Estimates, from a fitted model

For each compound: ML-estimated fundamental gap [eV]; ML-estimated highest optical mode frequency [cm^-1]
Sn0.9In0.1S: 1.1 290
C2/m K2Yb2Sb2Se9: 1.0 230
Cd0.8Zn0.5S0.5Se0.2: 1.5 290
NaSm(AsS3)2: 2.0 410
CdAs2O4: 3.7 780
Lu2Ge4O11: 5.0 890
Hg0.95Yb0.05Br2: 3.3 230
KGeSb: 0.67 220
KBa2Br5: 6.1 140
I-42d Zn0.92Cd0.08GeP2: 2.0 400
Sc0.3La1.7P3N7: 4.0 1200
Cm Nd13Ag3S21: 2.2 330
YbZn0.1Mg1.9Sb2: 0.75 250
Pnn2 Li2MnTeO6: 2.3 770
Cd0.39Zn0.61S: 3.0 340
Cs2TlAs3Se6: 1.6 270
FeP4HS12: 2.3 1100
Pnma SrYCuS3: 2.5 300
Cu0.45Ag0.05GeZn1.75S4: 2.5 410
OsCd3As1.8P1.2: 0.57 360
RuP1.96Ge0.04: 0.9 510
FeTe1.88: 0.34 280
Sc2Nb2GaNO8: 3.1 880
Bi1.9Ga0.1O3: 3.1 650